* AgIn₂AsSe₂ (I4̄m2), (100) face: ML-r2SCAN+rVV10 E_vac − E_VBM 5.32 eV
* W₂Fe₂₁B₆ (Fm3̄m): ML-r2SCAN meta-GGA average linear thermal expansion coefficient at room temperature 9.3 10⁻⁶/K
* I-42d SiO2(110) on R-3m Ba3V2O8(0001): ML-r2SCAN+rVV10 with HSE06 band edges VBO (SiO₂ − Ba₃V₂O₈) -3.06 eV
* YTaO₄ (P2₁/c), (100) face: an ML model of the study of adsorption in HSE06+D4 (starting from r2SCAN's structures) adsorption energy ΔE_F calculated with HSE06+D4 1.52 eV
* Ru₂Ga₂SnSb (R3m): ML-DFT (PBEsol) ΔEf -0.17 eV per atom
* La₁₆C (P3m1), (213̄0) face: ML-RPBE RPBE adsorption energy of CO -2.41 eV
* SrZn₂Si₂O₇ (Cmcm), (110) face, from the bulk band edges: ML-r2SCAN meta-GGA E_vac − E_VBM 7.23 eV
* Pr₂Fe₂O₃Se₂ (I4/mmm): ML-r2SCAN and HSE06 ε∞ 5.84
* Ag₃GeCl₇ (P2₁/m): ML-r2SCAN meta-GGA total (electronic + ionic) dielectric constant 8.8
* ScGa₇N₈ (Cm), vanadium substituting for scandium: ML-HSE06 hybrid DFT (remark: further charges may be stable) charge-state transition level (+/0) referenced to the VBM 2.20 eV
* Sr6Bi2TeO10 (P3c1): ML-r2SCAN meta-GGA effective mass of a hole (m*h) 2.32 m_e
* La2Ni3RhAs4 (P-4m2): ML-r2SCAN meta-GGA free-carrier plasma frequency 3.27 eV
* Ta₃CrB₈ (P6/mmm): ML-r2SCAN meta-GGA ΔEf -0.61 eV per atom
* CsHg₂AlS₄ (I222): ML-r2SCAN+rVV10 CBM effective mass 0.40 m_e
* Na₃Sn₂BrF₆ (R3̄c), Vac_F center, growth conditions giving the lowest defect formation energy: ML-r2SCAN with HSE06 band edges (remark: further charges may be stable) formation energy with the Fermi level at midgap 0.80 eV
* amorphous Ge26Se42Te32: ML-r2SCAN with HSE06's shift (remark: a learned potential made the glass; this method failed a lab check) estimated Tauc gap 1.04 eV
* SnB₂O₄ (Pbcn), temperature: 300 K: ML-r2SCAN meta-GGA isotopically pure lattice thermal conductivity 3.09 W/(m K)
* Ac₂Lu₂Se₃S₃ (P1̄): ML-r2SCAN meta-GGA total (electronic + ionic) dielectric constant 16.5
* Cs₂Al₂Si₃O₁₀ (Fdd2): ML-r2SCAN meta-GGA CBM effective mass 0.46 m_e
* amorphous ZrO₂/Ta₂O₅-doped HfO₂ (10.6 mol% ZrO₂ and 6.4 mol% Ta₂O₅): ML-r2SCAN with HSE06's shift (remark: a learned potential made the glass; this method failed a lab check) estimated Tauc gap 5.06 eV
* amorphous SnO₂-ZnO-HfO₂ (molar ratio 64:27:9): ML-r2SCAN meta-GGA (remark: a learned potential made the glass) static dielectric constant 15.1
* Ba(110) on TiSi(110) (FeB structure): ML-r2SCAN+rVV10 (remark: this method failed a lab check) work of separation W_sep 1.55 J m⁻²
* (NO₂)₇Sb₈(AsO₂)F₄₈ (Immm): ML-HSE06 hybrid DFT estimated VBM–CBM gap 5.37 eV
* Ba₂Ca₄In₃Ga₃Se₁₅ (P1): ML-r2SCAN meta-GGA ε∞ 6.07
* Hf₈Fe₉Sb₂P (Imma): ML-r2SCAN meta-GGA estimated VBM–CBM gap 0.00 eV
* Y₃In₂ (C2/m), (101̄) face: ML-r2SCAN meta-GGA surface energy 1.05 J m⁻²
* amorphous Si69La24Mg7 oxide: ML-r2SCAN meta-GGA (remark: a learned potential made the glass) estimated band gap including tail states 4.49 eV
* SrCN2 (I4/mcm), (102) surface: ML-r2SCAN meta-GGA E_vac − E_VBM 4.31 eV
* Ba3GaSnO4 (P4/nmm): ML-r2SCAN meta-GGA estimated VBM–CBM gap 0.00 eV
* amorphous Ta₂O₅-doped B₂O₃ (7 mol% Ta₂O₅): ML-r2SCAN meta-GGA (remark: a learned potential made the glass) static dielectric constant 4.28
* orthorhombic Sc₂Te₃(001)/tetragonal Ba₃SiO₅(110): ML-r2SCAN+rVV10 with HSE06 band edges VBO (Sc₂Te₃ − Ba₃SiO₅) 2.38 eV
* MoO2F2 (R32), Mo vacancy: ML-r2SCAN with HSE06 band edges (remark: further charges may be stable) charge-state transition level (0/−) referenced to the VBM 2.76 eV